Learned estimates of DFT results for real and hypothetical materials

ML-r2SCAN+rVV10 shifted to the HSE06 gap predicts that BaSrZrSnO₆ (space group P4/nmm) has an E_onset (direct absorption, α = 1/μm) of 6.02 eV.

ML-r2SCAN shifted to the HSE06 gap gives Ba2PdIrO6 (space group C2/m) an E_onset (direct absorption, α = 1/μm) of 1.82 eV.

ML-r2SCAN+rVV10 shifted to the HSE06 gap gives copper thiogallate (space group I-42d) an E_onset (direct absorption, α = 1/μm) of 2.25 eV.

ML-r2SCAN shifted to the HSE06 gap predicts that KH₃P₄O₁₂ (space group P1) has an E_onset (direct absorption, α = 1/μm) of 8.56 eV.

ML-r2SCAN shifted to the HSE06 gap predicts that Sr₄ZnO₅ (space group Pmn2₁) has an E_onset (direct absorption, α = 1/μm) of 3.98 eV.

ML-r2SCAN shifted to the HSE06 gap predicts that K₃Ca₂AsO₆ (space group C2/m) has an E_onset (direct absorption, α = 1/μm) of 4.59 eV.

ML-r2SCAN shifted to the HSE06 gap predicts that dicalcium diarsenate (space group Imma) has an E_onset (direct absorption, α = 1/μm) of 4.27 eV.

ML-r2SCAN shifted to the HSE06 gap gives RbLi₂BO₃ (space group P-1) an E_onset (direct absorption, α = 1/μm) of 6.82 eV.

ML-r2SCAN+U shifted to the HSE06 gap gives FeScCrN₄ (space group C2/c) an E_onset (direct absorption, α = 1/μm) of 1.57 eV.

ML-r2SCAN+rVV10 shifted to the HSE06 gap predicts that Ca₂PbS₄ (space group Pnma) has an E_onset (direct absorption, α = 1/μm) of 2.73 eV.

ML-r2SCAN shifted to the HSE06 gap predicts that RbRuF6 (space group R-3) has an E_onset (direct absorption, α = 1/μm) of 3.79 eV.

ML-r2SCAN+rVV10 shifted to the HSE06 gap predicts that Gd₆RuI₁₀ (space group P-1) has an E_onset (direct absorption, α = 1/μm) of 0.67 eV.